| Compound | Space group | Theory | Result |
|---|---|---|---|
| tetragonal Sc₁₃MnNbZn₁₀Fe | P4/mmm | ML-r2SCAN | log moment slope with log volume 1.08 |
| Si2SbTe | P-6m2 | ML-r2SCAN | interband ε2 (5 eV) 10.4 |
| SrMnSiO5 | P63/mmc | ML-r2SCAN+U | vibrational free energy (100 K) 80.1 meV/atom |
| BaSr2Ce2SnO9 | P21/m | ML-r2SCAN | distance to the next valence band 0.002 eV |